cubic HoTe (100) on top of monoclinic As$_2$Se$_3$ (010) by ML-r²SCAN+rVV10 with HSE06 band edges (remark: this method failed a lab check; 4f levels left out) => n-type Schottky barrier height 0.88 eV
hexagonal Cr$_2$AlC (0001) on top of tetragonal ZnF$_2$ (100), coincidence cell 2 by ML-r²SCAN+rVV10 with HSE06 band edges (remark: this method failed a lab check) => n-type Schottky barrier height 1.47 eV
cubic TmAu (110) on top of hexagonal BaAgSb (0001), coincidence cell 2 by ML-r²SCAN+rVV10 with HSE06 band edges (remark: this method failed a lab check; 4f levels left out) => n-type Schottky barrier height 0.71 eV
Pnnm Pd2B(101) on R-3c TeO3(01-12), fit 4 by ML-r²SCAN+rVV10 with HSE06 band edges (remark: this method failed a lab check) => n-type Schottky barrier height 0.07 eV
P63/mmc Zr(10-11) on P2/c LuTaO4(010) by ML-r²SCAN+rVV10 with HSE06 band edges (remark: this method failed a lab check) => n-type Schottky barrier height 0.93 eV
face-centered cubic Au (100) on top of trigonal CaCd$_2$As$_2$ (0001) by ML-r²SCAN+rVV10 with HSE06 band edges (remark: this method failed a lab check) => n-type Schottky barrier height 0.72 eV
P4/mmm CuAu(101) on Fdd2 Ba3P4(110) by ML-r²SCAN+rVV10 with HSE06 band edges (remark: this method failed a lab check) => n-type Schottky barrier height 0.41 eV
tetragonal Ir$_3$Si (001) on top of B1 MgO (100), coincidence cell 2 by ML-r²SCAN+rVV10 with HSE06 band edges (remark: this method failed a lab check) => n-type Schottky barrier height 3.76 eV
tetragonal NbP (101) on top of cubic SrS (100) by ML-r²SCAN+rVV10 with HSE06 band edges (remark: this method failed a lab check) => n-type Schottky barrier height 0.93 eV
cubic SrPd$_2$ (100) on top of β-BaB$_2$O$_4$ (11$\bar{2}$0) by ML-r²SCAN+rVV10 with HSE06 band edges (remark: this method failed a lab check) => n-type Schottky barrier height 1.49 eV
hexagonal WB$_2$ (0001) on top of cubic Ag$_2$MoO$_4$ (110) by ML-r²SCAN+rVV10 with HSE06 band edges (remark: this method failed a lab check) => n-type Schottky barrier height 1.76 eV
Pnma NiGe(101) on P-43m Cu3NbS4(110) by ML-r²SCAN+rVV10 with HSE06 band edges (remark: this method failed a lab check) => n-type Schottky barrier height 1.17 eV
P63/mmc AuSn(10-11) on R-3m Sb2Te3(0001) by ML-r²SCAN+rVV10 with HSE06 band edges (remark: this method failed a lab check) => n-type Schottky barrier height -0.21 eV
cubic SrTl (110) on top of hexagonal BN (0001) by ML-r²SCAN+rVV10 with HSE06 band edges (remark: this method failed a lab check) => n-type Schottky barrier height 1.07 eV
face-centered cubic Pt (110) on top of tetragonal Pb$_2$ZrTiO$_6$ (100) [perovskite (110)] by ML-r²SCAN+rVV10 with HSE06 band edges (remark: this method failed a lab check) => n-type Schottky barrier height 1.74 eV
rhombohedral Bi$_4$Se$_3$ (0001) on top of cubic Ge (111) by ML-r²SCAN+rVV10 with HSE06 band edges (remark: this method failed a lab check) => n-type Schottky barrier height 0.60 eV